A fitted model's guesses for real and hypothetical materials (not simulated directly)

formula  symmetry  theory  remark  result
PdZnAu6  No. 123  ML-r²SCAN  probably metallic, and in good metals electrons carry most of the heat  theoretical minimum κ_L 0.478 W/(m K)
CoFe5N6  C2  ML-r²SCAN  -  elastic stiffness C33 234 GPa
(Al2O3)0.526(B2O3)0.198(SiO2)0.155(GeO2)0.121 glass  -  ML-r²SCAN+rVV10  a learned potential made the glass  mean bond length ⟨d⟩ 1.720 Å
Sr2NI (strontium nitride iodide)  No. 166  ML-r²SCAN+rVV10  -  DOS-weighted average phonon frequency ω_av 157 cm-1
Sr2NdAu4Ge3  No. 115  ML-r²SCAN  -  density ρ 9.5 g/cm^3
MgY4Ni  No. 123  ML-r²SCAN  -  R at λ = 550 nm 50.8 %
RbB3H8  No. 63  ML-r²SCAN shifted to the HSE06 gap  -  refractive index extrapolated to infinite wavelength 1.60
Fm-3m MgO (100)/P213 FeSi (110)  -  ML-r²SCAN+rVV10  -  minimum interfacial distance 1.81 Å
Y5Fe4In  P4/mmm  ML-r²SCAN  -  density ρ 5.86 g/cm^3
amorphous Ge12Si4Se84  -  ML-r²SCAN+rVV10  a learned potential made the glass  average CN 2.3
Ca3GaRh  No. 11  ML-r²SCAN  -  elastic stiffness C44 20.8 GPa
BaIrSi4  Cmcm  ML-r²SCAN  -  volume-normalised absorption cross-section of a small spherical particle in water over 700–1350 nm 4.66 μm²/μm³